Machine-learning estimates for real and hypothetical materials.

We ran ML-r²SCAN on the In impurity in Ru at T = 900 K and found that its segregation free energy at grain boundaries (ΔF_seg) is -0.72 eV.
We ran ML-r2SCAN+rVV10 on CsHgAlTe3 in C2/c and found that its average linear thermal expansion coefficient at 300 K is 20.8 ppm/°C.
We ran ML-r²SCAN on the (3-1-21) surface of CuV3Zr6 in R-3 and found that its workfunction is 3.56 eV.
When the YSi (111) (CrB structure)/Al₃Sc (111) interface is calculated with ML-r2SCAN+rVV10 (remark: this method failed a lab check), the work of separation is 2.01 J/m^2.
We ran ML-r²SCAN on a hexagonal Sn₃Bi₂O₉(0001) slab in P6₃/m and found that its valence band maximum below the vacuum level is 5.18 eV.
When amorphous Al50Y50 oxynitride with 63% N is calculated with ML-r2SCAN+rVV10 (remark: a learned potential made the glass), the Young's modulus is 137 GPa.
When Ag2Ca3(V2O7)2 in P-1 is calculated with ML-HSE, the estimated band-gap energy is 3.58 eV.
We ran ML-r2SCAN+rVV10 with HSE06 band edges on P63/mmc Pr(0001) on Fm-3m SrS(100) (remark: this method failed a lab check; 4f levels left out) and found that its ΦBn is 0.23 eV.